Estimated by a model fitted to DFT

[ML-estimated r2SCAN+rVV10] hexagonal CdSe (10-10) covered by tetragonal Sr3SiO5 (101): work of separation = 0.87 J/m2
[ML-estimated r2SCAN+rVV10] rhombohedral HgIn (11-20) covered by C15 LuIr2 (100): work of separation = 2.71 J/m2
[ML-estimated r2SCAN+rVV10] cubic LuMg (100) covered by L12 VRh3 (100): work of separation = 4.49 J/m2
[ML-estimated r2SCAN+rVV10] orthorhombic Ag3AsS4 (010) covered by hexagonal CuS (0001) (remark: this method failed a lab check: work of separation): work of separation = 0.73 J/m2
[ML-estimated r2SCAN+rVV10] tetragonal Ba2ZnN2 (001) covered by orthorhombic CsPbBr3 (010): work of separation = 0.98 J/m2
[ML-estimated r2SCAN+rVV10] cubic LaSb (100) covered by fcc Pd (110): work of separation = 2.75 J/m2
[ML-estimated r2SCAN+rVV10] cubic Ba3SnO (111) covered by rhombohedral Pt3Te4 (0001): work of separation = 1.35 J/m2
[ML-estimated r2SCAN+rVV10] bcc Li (100) covered by orthorhombic Pd2B (110): work of separation = 2.39 J/m2
[ML-estimated r2SCAN+rVV10] tetragonal Nb5Si3 (110) covered by orthorhombic Mo2C (010): work of separation = 5.42 J/m2
[ML-estimated r2SCAN+rVV10] cubic Cs2GeF6 (111) covered by L12 ScRh3 (111) (remark: this method failed a lab check: work of separation): work of separation = 0.45 J/m2
[ML-estimated r2SCAN+rVV10] rhombohedral MoB2 (10-14) covered by MAX-phase Zr2InN (0001): work of separation = 4.55 J/m2
[ML-estimated r2SCAN+rVV10] fcc Al (110) covered by cubic LaRu2 (111): work of separation = 3.1 J/m2
[ML-estimated r2SCAN+rVV10] hexagonal Nb3Te4 (10-10) covered by hexagonal YGa2 (0001): work of separation = 1.67 J/m2
[ML-estimated r2SCAN+rVV10] hexagonal MoSe2 (0001) covered by hexagonal BaNiO3 (10-10): work of separation = 0.32 J/m2
[ML-estimated r2SCAN+rVV10] tetragonal PrOCl (001) covered by rock-salt LiH (100): work of separation = 0.24 J/m2
[ML-estimated r2SCAN+rVV10] cubic BaF2 (110) covered by monoclinic Cu2GeS3 (010): work of separation = 0.32 J/m2
[ML-estimated r2SCAN+rVV10] rhombohedral RbSmS2 (0001) covered by tetragonal Ti2N (110) (remark: this method failed a lab check: work of separation): work of separation = 1.35 J/m2
[ML-estimated r2SCAN+rVV10] rock-salt GdSb (100) covered by cubic LaSe (100): work of separation = 1.69 J/m2
[ML-estimated r2SCAN+rVV10] Fm-3m Ir(111) on P6/mmm YSi2(11-20): work of separation = 4.02 J/m2
[ML-estimated r2SCAN+rVV10] trigonal SrMg2N2 (10-11) covered by rutile IrO2 (101) (remark: this method failed a lab check: work of separation): work of separation = 2.5 J/m2
[ML-estimated r2SCAN+rVV10] Pnma SrRuO3(010) on I-42d CaGeN2(001) (remark: this method failed a lab check: work of separation): work of separation = 3.04 J/m2
[ML-estimated r2SCAN+rVV10] Pd(001) on SiO2(111) (α-cristobalite structure) (remark: this method failed a lab check: a work of adhesion's change between two substrates): work of separation = 0.85 J/m2
[ML-estimated r2SCAN+rVV10] hexagonal NiAs (10-10) covered by monoclinic MoO2 (10-1): work of separation = 0.89 J/m2
[ML-estimated r2SCAN+rVV10] cubic PbS (110) covered by D0a TaNi3 (010) (remark: this method failed a lab check: work of separation): work of separation = 2.45 J/m2